Approximate values: calculated results with some random noise added.

Approximate r2SCAN+rVV10 with HSE06 band edges predicts the valence offset (film less substrate) for aluminum nitride (10-10) covered by ruthenium diantimonide (010) to be 1.9 eV.
The value we adopt for the approximate r²SCAN segregation energy (from the interior of Si0.75Ge0.25) of Cl in an interfacial interstitial site of the Si0.75Ge0.25/Si(110) heterostructure (2D concentration of 1.19×10¹⁴ atoms per cm²) (remark: the alloy is an ordered stand-in) is about -0.05 eV.
Question: For a N–Zr defect pair (N_O–Zr_La) in A-type lanthanum oxide, what is the transition level above valence band (0/-2) in approximate HSE06? Answer: about 5.59 eV.
The segregation energy (from the interior of Si0.75Ge0.25) for interstitial Cl at the Si/Si0.75Ge0.25(001) interface (2D concentration of 1.66×10¹⁴ atoms per cm²) (remark: the alloy is an ordered stand-in), according to approximate r²SCAN, is about -0.08 eV.
With exchange and correlation described by approximate HSE06, the binding energy (positive if they attract) (Li_Ga(-2) + S_O(0) → Li_Ga–S_O(-2)) for a Li–S defect pair (Li_Ga–S_O) in beta-gallium oxide is about 0.35 eV.
Within the approximate HSE06 approximation, the energy relative to the main interface site (as an interstitial, in the interface) for F in an interfacial interstitial site of the Si0.5Ge0.5/Si(001) heterostructure (2D concentration of 1.69×10¹⁴ atoms per cm²) (remark: the alloy is an ordered stand-in) takes the value 0.01 eV.
For R-3m RbYS2(0001) on R-3c Al2O3(0001), approximate r2SCAN+rVV10 with HSE06 band edges gives the valence offset (film less substrate) as 2.36 eV.
Within the approximate PBE0 approximation, the transition level above valence band (-2/-3) for a Ca–Li defect pair (Ca_Ga–Li_Ga) in monoclinic gallium oxide takes the value 3.14 eV.
Our approximate HSE06+SOC estimate of the electron barrier from the first layer into the second for the SiGe (Ge content 34.375%)/SiGe (Ge content 53.125%) interface, pseudomorphic on Si(001) is -0.11 eV.
